# Values estimated by a neural network for possibly hypothetical materials

Calculations on CaSr$_{2}$ZnO$_{4}$ in Cmcm, no. 63 with ML-r2SCAN+SOC yield a conduction spin splitting coefficient α of 0.0000 eV Å.